Learned estimates of DFT results (not first-principles results).

Crystal  Symmetry  Case  Functional  Migration energy barrier [eV]
AlMg3N2  P63/mmc  Al interstitial migration, path: the easiest  ML-r2SCAN on a learned potential's paths  0.64